* Y<sub>8</sub>C<sub>3</sub>Se<sub>3</sub>S (R-3m): ML-DFT (r2SCAN) imaginary part of the dielectric constant at a wavelength of 633 nm 7.1
* GaNi6Mo3IrPd (Pnma): ML-DFT (r2SCAN) imaginary part of the dielectric constant at a wavelength of 633 nm 35.9
* hafnium niobium carbide Hf<sub>6</sub>Nb<sub>7</sub>C<sub>12</sub> (R-3): ML-DFT (r2SCAN) imaginary part of the dielectric constant at a wavelength of 633 nm 13.8
* SrCaCu3Ge3 (Cm): ML-DFT (r2SCAN) imaginary part of the dielectric constant at a wavelength of 633 nm 14.1
* Ta4MnFe4Sn4 (P-3m1): ML-DFT (r2SCAN) imaginary part of the dielectric constant at a wavelength of 633 nm 20.9
* Rh3Pt2Ga3 (Immm): ML-DFT (r2SCAN) imaginary part of the dielectric constant at a wavelength of 633 nm 21.7
* Ba2Ru3 (Immm): ML-DFT (r2SCAN) imaginary part of the dielectric constant at a wavelength of 633 nm 19.9
* yttrium gallium germanide Y<sub>3</sub>Ga<sub>4</sub>Ge<sub>2</sub> (C2/m): ML-DFT (r2SCAN) imaginary part of the dielectric constant at a wavelength of 633 nm 25.1
* hafnium niobium gallium nitride Hf<sub>8</sub>Nb<sub>3</sub>Ga<sub>2</sub>N<sub>6</sub> (P4/mmm): ML-DFT (r2SCAN) imaginary part of the dielectric constant at a wavelength of 633 nm 20.9
* Mg<sub>12</sub>ZrIn<sub>3</sub> intermetallic (P4/mmm): ML-DFT (r2SCAN) imaginary part of the dielectric constant at a wavelength of 633 nm 24.2
* Ta<sub>5</sub>NS<sub>4</sub> (R-3m): ML-DFT (r2SCAN) imaginary part of the dielectric constant at a wavelength of 633 nm 22.0
* YCaMgZn intermetallic (F-43m): ML-DFT (r2SCAN) imaginary part of the dielectric constant at a wavelength of 633 nm 13.9
* Ti6AuC4 (Cmcm): ML-DFT (r2SCAN) imaginary part of the dielectric constant at a wavelength of 633 nm 15.7
* palladium gold antimonide Pd<sub>7</sub>AuSb<sub>2</sub> (I4/mmm): ML-DFT (r2SCAN) imaginary part of the dielectric constant at a wavelength of 633 nm 16.0
* NbV2Sb (Ama2): ML-DFT (r2SCAN) imaginary part of the dielectric constant at a wavelength of 633 nm 33.0
* Y<sub>2</sub>Pd<sub>4</sub>AsSb<sub>3</sub> (P-4m2): ML-DFT (r2SCAN) imaginary part of the dielectric constant at a wavelength of 633 nm 16.3